Machine-learning estimates, not calculations

We ran ML-predicted r2SCAN+rVV10 on I41/amd NbBO4(100) on R-3m LiRhO2(0001) and found that its ideal work of separation (W_sep) is 1.2 J/m^2. When Tc(0001)/NbGe₂(0001) is calculated with ML-predicted r2SCAN+rVV10, the ideal work of separation (W_sep) is 4.2 J/m^2. We ran ML-predicted r2SCAN+rVV10 on YZn(110)/Cu(110) and found that its ideal work of separation (W_sep) is 3.3 J/m^2. When Sb₂S₃(101)/K₂Pt(110) is calculated with ML-predicted r2SCAN+rVV10, the ideal work of separation (W_sep) is 1 J/m^2.